Approximate values: calculated results with some random noise added.

The three-dimensional migration energy for Zn_i migration in zinc-blende BN (F-43m, net charge 0) (remark: At the highest saddle the closed shell isn't the lowest electronic state), according to approximate r2SCAN, is about 4.5 eV.
In this work, the E_m along [0 0 1] for N_i migration in rutile SnO2 (P4_2/mnm, triply positive) at the approximate HSE06 level is 0.57 eV.
Turning to Pd_i migration in bulk 2H-MoS2 (P6_3/mmc, net charge 0), the approximate r2SCAN migration energy for two-dimensional diffusion in the (0 0 1) plane amounts to 0.2 eV.
The approximate r2SCAN data give the three-dimensional migration energy for F_i migration in zinc-blende ZnSe (F-43m, singly negative) as about 0.70 eV.
If approximate r2SCAN is used for Ga_i migration in ordered zinc-blende Si0.5Ge0.5 (F-43m, singly positive), the resulting three-dimensional migration energy is 1.60 eV.
For the three-dimensional migration energy of Ru migration by the interstitial mechanism in InP (F-43m, zinc-blende, charge +1, unpaired electrons: 3) (remark: The search reached its limit of time before it had tried every likely hop, so a lower path is likelier than usual), approximate HSE06 yields about 0.65 eV.
Approximate r2SCAN predicts the three-dimensional migration energy for diffusion of Rh-site Cr via Rh vacancies in fcc Rh (Fm-3m) to be about 1.95 eV.
In approximate r2SCAN, the three-dimensional migration energy associated with Ta_i migration in zinc-blende AlAs (F-43m, net charge 0, unpaired electrons: 1) (remark: The search reached its limit of time before it had tried every likely hop, so a lower path is likelier than usual; If the spin changes on the way, to 3 unpaired electrons, the barrier in r2SCAN could be as low as 2.01 eV) is about 2.1 eV.
The approximate HSE06 prediction for the migration energy for two-dimensional diffusion in the (0 0 1) plane of Ag migration by the interstitial mechanism in WSe2 (P63/mmc, bulk 2H, charge +1) is 0.6 eV.
The short answer is that the approximate r2SCAN three-dimensional migration energy for Ge_i migration in tetragonal TiSrO3 (I4/mcm, net charge +4) is 1.3 eV.
Applied to Ca_i migration in β-Ga2O3 (C2/m, doubly positive), approximate HSE06 gives the E_m along [0 1 0] as 1.27 eV.
For a system consisting of La_i migration in bulk 2H-MoS2 (P6_3/mmc, triply positive) (remark: r2SCAN's barrier changed by -0.38 eV from the smaller supercell to the larger, so it may not be converged in the cell's size), the approximate HSE06 migration energy for two-dimensional diffusion in the (0 0 1) plane is 1.77 eV.
